| Compound | Space group | Case | Theory | Remark | Result |
|---|---|---|---|---|---|
| monoclinic Al7Zn3Au14 | No. 5 | - | ML-r2SCAN | - | formation energy -0.31 eV/atom |
| orthorhombic Ta2PdGa | No. 63 | - | ML-r2SCAN | - | plasma frequency 4.28 eV |
| SrSiO3 | Pnma | Sr on Si's site, in the growth that favours it most | ML-r2SCAN with HSE06 band edges | further charges may be stable | formation energy with Fermi level in mid gap 3.27 eV |
| Ti3Ga/α-Ga2O3 (0001) metal-semiconductor junction | - | - | ML-r2SCAN with HSE06 band edges | this method failed a lab check | electron barrier -0.08 eV |
| triclinic Ag3MnO3 | No. 2 | - | ML-r2SCAN+U | - | bulk modulus 99 GPa |
| trigonal Mg2IrAu3(10-10) surface | No. 164 | - | ML-r2SCAN | - | surface energy 1.19 J/m2 |
| amorphous Al60La40 oxide | - | - | ML-r2SCAN | a learned potential made the glass | estimated gap with tail states 4.10 eV |
| ZrS3 (001)/MgAl2Se4 (0001) heterointerface | - | - | ML-r2SCAN+rVV10 with HSE06 band edges | - | valence offset (film less substrate) -1.34 eV |
| amorphous As29Te40S31 | - | - | ML-r2SCAN+D3 | a learned potential made the glass | estimated gap without tail states 1.24 eV |
| LaAl0.5Lu0.5O3/KTa0.75Nb0.25O3 interface, pseudomorphic on TlLuO3(001) | - | - | an ML model of a dielectric-dependent hybrid+SOC | this method failed a lab check | electron barrier from the first layer into the second -3.18 eV |
| trigonal SrZrSb2O6(10-10) surface | No. 164 | - | ML-r2SCAN | - | ionization energy 5.66 eV |
| Ba0.5Ca0.5HfO3/CaZr0.5Ge0.5O3 interface, pseudomorphic on BiScO3(001) | - | - | an ML model of a dielectric-dependent hybrid+SOC | this method failed a lab check | hole barrier from the first layer into the second -0.10 eV |
| SmYAl3NiO9 | R3 | - | ML-r2SCAN+U | - | static dielectric constant 20.5 |
| orthorhombic Th4NiGe8(110) surface | No. 25 | - | ML-r2SCAN | - | work function 3.83 eV |
| orthorhombic Na2Pd2H(010) surface | No. 64 | - | ML-PBEsol | - | surface energy 0.61 J/m2 |
| amorphous Ti0.35N0.28Hf0.21Mg0.16 | - | - | ML-r2SCAN | a learned potential made the glass | density 6.71 g/cm³ |